About these data: all values are estimated by a machine-learned model of the named method and are neither calculated nor measured. Some random noise has been added.

With exchange and correlation described by ML-HSE06, the pairing energy (neutral defects, energy released on pairing) for the complex formed by the Zn vacancy and a Cu interstitial defect (V_{Zn}–Cu_{i}) in cubic ZnS is about 5.1 eV.
For the oxygen-fluorine pair (Oᵢ–F_O) in HfSiO₄ (hafnium silicate) (I4₁/amd, No. 141), ML-HSE06 gives the binding energy (positive if they attract) (between neutral defects) as 3.7 eV.
Our ML-HSE06 estimate of the pair binding energy for an added Pt atom on top of the layer directly beside an added Al atom on top of the layer in monolayer MoS2 (remark: all defects neutral) is 1.86 eV.
The ML-HSE06 number for the binding energy (neutral pair from neutral constituents, > 0 is attractive) of Au on Ge's site next to Au on Ge's site in alpha-quartz GeO2 (P3121) is 1.6 eV.
Entry for the Sb_Ga-P_N associate in wurtzite gallium(III) nitride: ML-HSE06 association energy (energy released on pairing) for neutral defects = 0.80 eV.
Property: binding energy (isolated defects minus complex) for neutral defects; system: a defect pair of Fe at the Ge position and a vanadium interstitial defect in quartz-type germanium dioxide; ML-HSE06 value: about 5.42 eV.
The entry for a pair made of a cadmium monovacancy and a sodium dopant on a cadmium site (V(Cd)–Na(Cd)) in cubic cadmium(II) telluride records the ML-HSE06 association energy (energy cost of separating the pair) for neutral defects as 0.0 eV.
ML-HSE06 puts the E_bind for neutral pair from neutral constituents (energy cost of separating the pair) for a pair made of O-site P and Co at an interstitial site in rutile germanium oxide at 3.06 eV.
The short answer is that the ML-HSE06 binding energy (positive if they attract) (between neutral defects) for F on O's site next to interstitial Co in ceria (CeO2) (Fm-3m) is 0.3 eV.
ML-HSE06 binding energy (positive if they attract) (between neutral defects) for a defect pair of an interstitial B atom and Te incorporated on the Sb sublattice (B_i–Te_Sb) in zinc-blende GaSb (F-43m): 0.9 eV.
At the ML-HSE06 level, the complex binding energy (energy released on pairing) for neutral pair from neutral constituents for the (Mo(i)–Mo(i)) defect complex in cubic diindium trioxide is 1.3 eV.
